Estimated by a model fitted to DFT

Within surrogate HSE06, interstitial oxygen diffusion in InP (F-43m) (zinc-blende, charge -2) is found to have a migration energy of 1.95 eV.

Within estimated HSE06, Ta at a Hf site beside O replacing a Zr atom in HfZrO4 (Pc) (an ordered alloy) (remark: shallow levels aren't counted) is found to have a transition level above valence band (-2/-3) of 4.03 eV.

One Ga atom in place of a host Si atom directly beside substitutional Ta on the Si site in diamond cubic Si was studied in estimated HSE06, where its energy lowering upon pairing, Ga_Si(-1) + Ta_Si(+1) → Ga_Si–Ta_Si(0) equals 0.74 eV.

The Ta-on-Sc substitution as a nearest neighbour of one H atom in an interstitial position in bixbyite Sc2O3 was studied in surrogate HSE06, where its binding energy with pair and constituents neutral equals 3.31 eV.

Within ML-estimated HSE06, Ge in place of one Zr atom paired with a Cl atom at an interstitial site in monoclinic ZrO2 (remark: shallow levels aren't counted) is found to have a thermodynamic charge transition level (+2/+1) from the valence band of 0.51 eV.

Within estimated HSE06, the In_Al-Ti_Al complex in wurtzite AlN (P63mc) is found to have a binding energy of the complex formed via In_Al(0) + Ti_Al(0) → In_Al–Ti_Al(0) of 0.03 eV.

The F-on-O substitution next to substitutional C on the O site in wurtzite ZnO was studied in ML-estimated HSE06, where its E_B (neutral) equals 1.13 eV.

Within ML-predicted HSE06, Sc substituting for C and a single Mg atom replacing C side by side in C (Fd-3m) (remark: shallow levels aren't counted) is found to have a transition level above valence band (0/-1) of 2.58 eV.

Cd on Ge's site next to interstitial Li in germanium was studied in surrogate HSE06, where its binding energy with pair and constituents neutral equals 1.47 eV.

A nearest-neighbor pair of lutetium in place of one indium atom and a chlorine atom occupying an oxygen site in bixbyite In2O3 was studied in ML-estimated HSE06, where its binding energy for Cl_O(+1) + Lu_In(0) → Cl_O–Lu_In(+1) equals -0.09 eV.

A complex of Ge at a site normally held by Mg and a single Sn atom replacing Mg at nearest-neighbour separation in rock-salt MgO was studied in ML-HSE06, where its binding energy when E_F lies at the valence band's top equals -1.66 eV.

A complex of the S_Ge substitutional defect and P on the Ge sublattice at nearest-neighbour separation in SiGe, ordered as zinc blende (the real alloy is random) was studied in ML-estimated HSE06 (remark: shallow levels aren't counted), where its transition level above valence band (+2/+1) equals 0.27 eV.

Within surrogate r2SCAN, Mg(N) diffusing via V(N) in WC-type TaN is found to have a migration barrier of 4.69 eV.

Within estimated HSE06, a Na_Mo substitution paired with substitutional Sc on the Mo sublattice in bulk 2H-MoS2 is found to have a binding energy (positive if they attract) (Na_Mo(-1) + Sc_Mo(-2) → Na_Mo–Sc_Mo(-3)) of 0.05 eV.

The 0 state of mobile interstitial Ge in GaP (zinc-blende) was studied in ML-estimated r2SCAN, where its rate-limiting migration barrier equals 0.76 eV.

Within estimated HSE06, N on O's site next to W on Al's site in alpha-Al2O3 is found to have a binding energy (positive if they attract) (N_O(-1) + W_Al(-2) → N_O–W_Al(-3)) of -0.64 eV.

A single O vacancy and substitutional Li on the Ti site on neighbouring sites in anatase TiO2 was studied in surrogate HSE06, where its binding energy of the complex formed via Li_Ti(-3) + v_O(+2) → Li_Ti–v_O(-1) equals 1.01 eV.

Within ML-predicted HSE06, the As_Ga-Sb_Ga complex in zinc-blende GaAs (F-43m) is found to have a complex binding energy for total charge +1 of 0.3 eV.

A nearest-neighbor pair of an extra, interstitial K atom and Mn at a Ga site in wurtzite GaN (P63mc) was studied in ML-predicted HSE06, where its complex binding energy with E_F at mid-gap equals 0.71 eV.

La substituting for Zn with the Hf-on-Ga substitution as its nearest neighbour in InGaZnO4 (P2/m) (an ordered alloy) was studied in ML-predicted HSE06, where its charge-neutral pair binding energy equals -0.12 eV.

The S-on-O substitution as a nearest neighbour of an interstitial K atom in m-HfO2 was studied in estimated HSE06, where its binding energy (positive if they attract) (S_O(+6) + K_i(+1) → S_O–K_i(+7)) equals -1.09 eV.

Within ML-estimated r2SCAN, the interstitial Ti atom in the 0 charge state in SiC (P63mc) (4H) is found to have a hopping barrier for long-range diffusion of 2.7 eV.

Within ML-predicted HSE06, the F_i-Fe_i complex in α-quartz SiO2 is found to have a reaction energy gain for F_i(-1) + Fe_i(0) → F_i–Fe_i(-1) of 0.44 eV.

A single Fe atom replacing Si in the first coordination shell of Fe at an interstitial site in Si2N2O (Cmc21) was studied in surrogate HSE06, where its charge-conserving binding energy for Fe_Si(-1) + Fe_i(+1) → Fe_Si–Fe_i(0) equals 1.65 eV.